ML-r2SCAN gives the (0001) surface of Ra9Ca2MgNb6O27 [P-3m1] a surface energy of 0.89 J/m². ML-r2SCAN predicts that SrCa$_2$Zn$_{12}$As$_3$ [P$\bar{6}$m2, #187] has a shear modulus of 32.1 GPa. ML-r2SCAN gives Al$_4$SiC$_2$ [P6$_3$/mmc, #194] a plasma frequency of 3.82 eV. ML-r2SCAN+rVV10 predicts that Ba$_2$In$_2$As$_2$P [C2/m, #12] has a plasma frequency of 2.61 eV. ML-r2SCAN gives Hf$_4$BN$_3$ [Pm$\bar{3}$m, #221] a resistivity at 300 K of 19.8 μΩ cm. ML-r2SCAN predicts that the WRh$_3$/β-Ga$_2$O$_3$ (001) metal-semiconductor junction has an interface energy of 2.26 J/m². ML-r2SCAN+rVV10 predicts that NaInP2 [C2] has a predicted band gap of 1.16 eV. ML-r2SCAN with HSE06 band edges predicts that the RhGe/Si (110) metal-semiconductor junction, with H segregated at the interface (remark: this method failed a lab check) has an electron barrier of 0.60 eV.